Read every value below as a machine-learned estimate of what the stated method would give, not as a calculation or measurement. Some random noise has been added.

This section concerns an interstitial hydrogen atom at the boundary between Si(111) and a film of Sc5Si3 (remark: an idealized interface), whose best-site segregation energy in ML-r2SCAN meta-GGA is -1.3 eV.
For oxygen-site carbon neighboring titanium-site vanadium in anatase titanium dioxide, we find the ML-HSE06 hybrid DFT E_bind (neutral defects, energy released on pairing) to be about 2.7 eV.
Evaluating the relaxed film-substrate work of separation for a layer of NiAl(110) on a substrate of MoC(10-10) with 8.2e14 atoms/cm² of sulfur sandwiched between them (remark: not checked against measurements) with ML-r2SCAN meta-GGA gives 0.1 J m-2.
Question: For nitrogen at an interstitial site located at the Si(111)/Nb3Ge boundary (remark: an idealized interface), what is the segregation energy (energy change on moving the dopant from inside the semiconductor to its most stable interface site) in ML-r2SCAN meta-GGA? Answer: about -3.3 eV.
Evaluating the pair dissociation energy (energy needed to split the neutral pair into isolated neutral defects) for 1L-MoTe2 containing zinc substituting for Te and a single carbon atom replacing Mo as nearest neighbours with ML-HSE06 hybrid DFT gives about 1.4 eV.
For the binding energy (isolated defects minus complex) for neutral pair from neutral constituents of the (Ti_Hf–Mo_i) defect complex in zircon-type HfSiO4, ML-HSE06 hybrid DFT yields 2.35 eV.
Going by ML-HSE06 hybrid DFT, the pairing energy (positive if bound) for neutral defects for Bi on Si's site next to interstitial W in zinc-blende SiGe (F-43m, an ordered alloy) should be about -0.5 eV.
The ML-r2SCAN meta-GGA result for the segregation energy (energy change on moving the dopant from inside the semiconductor to its most stable interface site) of zinc occupying one Si site at the interface between IrGa and Si(111) (remark: an idealized interface) is -1.2 eV.
The entry for silver at an interstitial site trapped by a monovacancy with one Zn substituted in its first shell in diamond-cubic germanium records the ML-HSE06 hybrid DFT trap binding energy (last interstitial only, all species neutral, positive if trapped) as about 3.3 eV.
This section concerns Au(111) on Ti-terminated PbTiO3(100) with sulfur at a coverage of 2/3 ML between them (remark: not checked against measurements), whose impurity-modified work of separation in ML-r2SCAN meta-GGA is 0.29 J m-2.
Turning to a Mn–Ca defect pair (Mn_Si–Ca_Si) in diamond cubic Si, the ML-HSE06 hybrid DFT binding energy (positive if they attract) (between neutral defects) amounts to about 1.8 eV.
For the Ru(0001)-on-LiTaO3(10-10) interface carrying oxygen at 0.62 monolayer coverage (remark: this method failed a lab check: a work of adhesion's change between two substrates), ML-r2SCAN+rVV10 gives the work of adhesion (energy per area to part the interface into relaxed surfaces, leaving the impurity where the energy is lower) as about 0.33 J m-2.
The ML-HSE06 hybrid DFT number for the binding energy (positive if they attract) (between neutral defects) of the niobium–iron complex (Nb(Ge)–Fe(i)) in zincblende SiGe (an ordered alloy) is about 1.6 eV.
Within the ML-HSE06 hybrid DFT approximation, the pairing energy for neutral defects (isolated defects minus complex) for the Ag-Cu pair (Ag_i–Cu_i) in h-BN (No. 194) takes the value 1.5 eV.
We consider a phosphorus-for-oxygen substitution paired with scandium in an interstitial position in wurtzite ZnO, for which the ML-HSE06 hybrid DFT binding energy (positive if they attract) (between neutral defects) is 2.45 eV.
